Estimates for ideal, clean interfaces

With estimated r²SCAN+rVV10, we obtain for cubic Cu3Au(111) on β′-TaRu(110) an ideal work of separation (W_sep) of 3.8 J/m².

With estimated r²SCAN+rVV10, we obtain for anti-ThCr2Si2-type La2BiO2(103) on hexagonal Ho(0001) an ideal work of separation (W_sep) of 1.99 J/m².

With estimated r²SCAN+rVV10, we obtain for tetragonal HfO2(001) on orthorhombic K2PtS2(011) an ideal work of separation (W_sep) of 0.49 J/m².

Calculations on bcc Na(100) on tetragonal V5Si3(100) with estimated r²SCAN+rVV10 yield an ideal work of separation (W_sep) of 1.39 J/m².

With estimated r²SCAN+rVV10, we obtain for rhombohedral B13C2(01-12) on tetragonal SrWO4(001) (remark: this method failed a lab check: work of separation) an ideal work of separation (W_sep) of 2.4 J/m².

With estimated r²SCAN+rVV10, we obtain for cubic Ir(100) on perovskite KMgH3(110) (remark: this method failed a lab check: work of separation) an ideal work of separation (W_sep) of 2.37 J/m².

With estimated r²SCAN+rVV10, we obtain for Cmcm Fe3Al2Si4(010) on Pm-3m RbGeI3(110) (remark: this method failed a lab check: work of separation) an ideal work of separation (W_sep) of 1.17 J/m².

With estimated r²SCAN+rVV10, we obtain for orthorhombic PtSi(100) on trigonal Ta2C(10-10) an ideal work of separation (W_sep) of 4.72 J/m².

Calculations on tetragonal FeNi(101) on orthorhombic Ag3Sn(001) with estimated r²SCAN+rVV10 yield an ideal work of separation (W_sep) of 2.55 J/m².

Calculations on trirutile ZnSb2O6(100) on rock-salt CdO(100) with estimated r²SCAN+rVV10 yield an ideal work of separation (W_sep) of 0.83 J/m².

With estimated r²SCAN+rVV10, we obtain for F-43m BeTe(110) on Cc Cu2SnS3(010) an ideal work of separation (W_sep) of 1.38 J/m².

With estimated r²SCAN+rVV10, we obtain for P6/mmm TiB2(10-12) on F-43m GaSb(100) (remark: this method failed a lab check: work of separation) an ideal work of separation (W_sep) of 2.69 J/m².

With estimated r²SCAN+rVV10, we obtain for the Y(0001)/PtCoO2(01−12) (delafossite structure) interface (remark: this method has passed no lab check, and failed one on pairs that react) a separation work of 4.13 J/m².

Calculations on Cmcm TaB(111) on P63mc Ru7B3(10-10) with estimated r²SCAN+rVV10 yield an ideal work of separation (W_sep) of 5.26 J/m².

With estimated r²SCAN+rVV10, we obtain for tetragonal Zr5Te4(110) on C-type Pr2O3(110) (remark: this method failed a lab check: work of separation) an ideal work of separation (W_sep) of 1.11 J/m².

With estimated r²SCAN+rVV10, we obtain for cubic YIr2(110) on rhombohedral RbNdS2(0001) (remark: this method failed a lab check: work of separation) an ideal work of separation (W_sep) of 0.47 J/m².